None of the values below was calculated or measured; each is a machine-learned estimate of what the named method would yield. Some random noise has been added.

Going by ML-predicted HSE06, the pairwise binding energy for the nearest-neighbour configuration of the C-on-Se substitution and a single Ag adatom in ML WSe2 (remark: all defects neutral) should be about 2.40 eV.
Within ML-predicted r2SCAN, the segregation energy per dopant atom for B occupying one Si site at the boundary between Si (100) and a film of Ti3Cu4 (remark: an idealized interface) comes to about -1.4 eV.
Result for Sc on In's site next to interstitial Ni in bixbyite In2O3 (Ia-3), ML-predicted HSE06 level, Eb (neutral defects, > 0 is attractive): 0.37 eV.
The ML-predicted HSE06 result for the binding energy (energy cost of separating the pair) for neutral defects of interstitial Au next to interstitial Ti in rutile GeO2 (P42/mnm) is 1.47 eV.
This section concerns a vacancy with four B on neighbouring lattice sites in diamond cubic Si (Fd-3m) with interstitial H attached, whose interstitial trapping energy (energy before capture minus energy after, neutral charge states throughout) in ML-predicted HSE06 is about 2.53 eV.
For reference, the ML-predicted HSE06 E$_{b}$ (neutral defects, isolated defects minus complex) for Br on As's site next to Mg on Ga's site in zinc-blende GaAs (F-43m) is 2.11 eV.
For the binding energy of the complex (neutral defects, > 0 is attractive) for an interstitial C atom next to a F dopant on a Sb site in gallium antimonide, the ML-predicted HSE06 value is 3.0 eV.
We consider a substitutional vanadium impurity at the Zn site adjacent to an Ag interstitial in cubic ZnS, for which the ML-predicted HSE06 binding energy (positive if they attract) (between neutral defects) is 1.2 eV.
